Machine-learning estimates, not calculations

Formula & Method & Remark & Work of separation [J/m²] \\
\hline
P63/mmc Zr(10-11) on Pnnm OsSb2(010) & estimated r²SCAN+rVV10 & this method failed a lab check: work of separation & 3.61 \\
Y$_4$C$_5$ (100) (Pbam)/Fe$_3$Al$_2$Si$_3$ (001) (P$\bar{1}$) interface & estimated r²SCAN+rVV10 & this method failed a lab check: work of separation & 2.43 \\
InF$_3$ (01$\bar{1}$2) (R$\bar{3}$c)/CuGaS$_2$ (110) (I$\bar{4}$2d) interface & estimated r²SCAN+rVV10 & - & 0.69 \\
Ho (0001) (P6$_3$/mmc)/Nb$_2$C (100) (Pnma) interface & estimated r²SCAN+rVV10 & - & 3.77 \\
PbTe (100) (Fm$\bar{3}$m)/BaTiO$_3$ (100) (P4mm) interface & estimated r²SCAN+rVV10 & - & 0.55 \\
I4/mmm MoSi2(110) on I41md NbP(001) & estimated r²SCAN+rVV10 & - & 4.57 \\
SmRh (110) (Pm$\bar{3}$m)/CoGa (111) (Pm$\bar{3}$m) interface & estimated r²SCAN+rVV10 & - & 3.51 \\
P6/mmm YSi2(11-20) on P-421m BaS3(100) & estimated r²SCAN+rVV10 & this method failed a lab check: work of separation & 1.58 \\
RuSb$_2$ (110) (Pnnm)/KCuO$_2$ (010) (Cmcm) interface & estimated r²SCAN+rVV10 & - & 0.38 \\
CuAlS$_2$ (110) (I$\bar{4}$2d)/ZrSe$_3$ (001) (P2$_1$/m) interface & estimated r²SCAN+rVV10 & - & 0.4 \\
Fm-3m ZrB12(111) on P42/mnm TiO2(101) & estimated r²SCAN+rVV10 & this method failed a lab check: work of separation & 2.49 \\
V$_3$Sb (100) (Pm$\bar{3}$n)/BiVO$_4$ (110) (C2/c) interface & estimated r²SCAN+rVV10 & this method failed a lab check: work of separation & 2.06 \\